Learned estimates of DFT results for possibly hypothetical materials.

| Crystal | Symmetry | System | Functional | Remark | Result |
|---|---|---|---|---|---|
| Rb2NaNbS4 | Fddd | - | ML-r2SCAN+rVV10 | - | predicted Eg 2.7 eV |
| Rb4Mo14B21 | P-6 | - | ML-GGA-PBEsol | - | modulus of elasticity in shear 56 GPa |
| AgNbO3/PbHfO3 on KTaO3(001) | - | - | an ML model of a dielectric-dependent hybrid + spin-orbit coupling | this method failed a lab check | VBO (AgNbO3 − PbHfO3) 0.0 eV |
| BaMg15Tl11 | Cc | (001) surface | ML-r²SCAN | - | electron work function 3.7 eV |
| amorphous Al58La30Y7Si5 oxide | - | - | an ML model of a learned potential | - | density ρ 4.3 g cm⁻³ |
| Li12Y3N7 | P1 | - | ML-r²SCAN | - | modulus of elasticity in shear 61 GPa |
| cubic NiSi2 (111)/orthorhombic Ti3B4 (001) stack, coincidence cell 2 | - | - | ML-r2SCAN+rVV10 | this method failed a lab check | interface separation energy 3.3 J m⁻² |
| Ru(0001) on GaPO4(01−12) (berlinite structure) | - | - | ML-r2SCAN+rVV10 with HSE06 band edges | - | electron injection barrier 2.6 eV |
| Ti5Ta3 | P63/mcm | - | ML-r²SCAN | - | mean linear CTE at room temperature 7 ppm/K |
| Ti12GeC7 | Cm | (010) facet | ML-r²SCAN | - | electron work function 3.4 eV |
| LaAlO3 | R3c | - | ML-r²SCAN | - | lattice contribution to the thermal conductivity at room temperature (directional average, single isotope per element, r2SCAN + BTE) 9 W/m-K |
| Ba(110) on SnO(001) (litharge structure) | - | - | ML-r2SCAN+rVV10 with HSE06 band edges | - | electron injection barrier -0.6 eV |
| CaLaCd3P5 | P63/mmc | - | ML-r²SCAN | - | ΔHf -0.7 eV atom⁻¹ |
| Fe (110)/ZrO2-terminated BaZrO3 (001) (cubic perovskite type) | - | - | ML-r2SCAN+rVV10 with HSE06 band edges | - | electron injection barrier 1.3 eV |
| CsPbBr3 | Pnma | (001) facet | ML-r2SCAN+rVV10 | - | surface energy σ 0.2 J m⁻² |
| a-In0.79Sn0.14La0.07O1.57 | - | - | ML-r²SCAN | a learned potential made the glass | DC dielectric constant 17 |
| TlScO2 | Pmmn | - | ML-r²SCAN | - | electron effective mass m* 0.3 m_e |
| Cs3Ac2BiSe6 | C2/m | - | ML-r2SCAN+rVV10 | - | ΔHf -1.7 eV atom⁻¹ |
| ZrTi2Mn | Immm | (101) facet | ML-r²SCAN | - | electron work function 3.5 eV |
| LaMgTiN3 | I4mm | Li_{i} | an ML model of the study of a defect (r2SCAN, against HSE06's band edges) | further charges may be stable | defect formation energy for a midgap Fermi level, minimized over the allowed atomic chemical potentials 0.6 eV |
| a-Zn0.6Ho0.4O1.2/4H-SiC | - | - | ML-r2SCAN with hybrid band edges | a learned potential made the glass; this method failed a lab check; 4f levels left out | conduction band offset (Zn0.6Ho0.4O1.2 relative to 4H-SiC) -1.1 eV |
| MgSc2CoIn3Ge2 | Amm2 | - | ML-r²SCAN | - | unscreened plasma frequency 2.1 eV |
| La2PdPt2 | Immm | (121) surface | ML-GGA-PBEsol | - | surface energy σ 1.0 J m⁻² |
| orthorhombic ZrSi2 (010) contact to orthorhombic Sr2Ta2O7 (010) | - | - | ML-r2SCAN+rVV10 with HSE06 band edges | this method failed a lab check | electron injection barrier -0.1 eV |
| NbCoNiB2 | R3m | - | ML-r²SCAN | - | B0 267 GPa |
| ZnO (0001) covered by MgLa | - | - | ML-r2SCAN with HSE06 band edges | this method failed a lab check | electron injection barrier -0.2 eV |
| CuHgCl4 | P21/c | - | ML-r2SCAN+rVV10 | - | electron effective mass m* 16 m_e |
| a-Zr0.53Lu0.19Ti0.16Y0.12O1.85 | - | - | ML-r2SCAN with HSE06's shift | a learned potential made the glass; this method failed a lab check | predicted Eg (Tauc) 4.5 eV |
| Sr4Ca2Sb3As | Ibam | - | ML-r2SCAN+rVV10 | - | electron effective mass m* 0.5 m_e |
| Co3Ni3N2 | P-1 | - | ML-r²SCAN | - | resistivity ρ at 300 K 54 uOhm cm |
| monolayer MoSSe (S side down) on Sn(101) | - | - | ML-r2SCAN+rVV10 | - | Wad (unrelaxed) 0.4 J m⁻² |
| CaY2Si4O12 | P4/nbm | (110) surface | ML-r²SCAN | - | VBM depth below vacuum 6.1 eV |